Machine-learning estimates, not calculations

{"compound": "HfO2", "space_group": "Pca21", "system": "vanadium in an interstitial position adjacent to a hafnium interstitial", "method": "estimated HSE06", "complex binding energy (neutral pair from neutral constituents, isolated defects minus complex) [eV]": 1.32}
{"compound": "diamond cubic Si", "space_group": "Fd-3m", "system": "Ge on Si's site next to Pd on Si's site", "method": "estimated HSE06", "complex binding energy (Ge(Si)[0] + Pd(Si)[0] ⇌ (Ge(Si)–Pd(Si))[0], isolated defects minus complex) [eV]": 0.1}
{"compound": "β-Ga2O3", "space_group": "C2/m", "system": "interstitial Cr next to interstitial N", "method": "estimated HSE06", "complex binding energy (Cr(i)[2+] + N(i)[+] ⇌ (Cr(i)–N(i))[3+], isolated defects minus complex) [eV]": -0.05}
{"compound": "low quartz (SiO2)", "system": "V(O)–Sr(Si)", "method": "ML-estimated HSE06", "complex binding energy (Sr(Si)[−] + V(O)[2+] ⇌ (Sr(Si)–V(O))[+], isolated defects minus complex) [eV]": 5.56}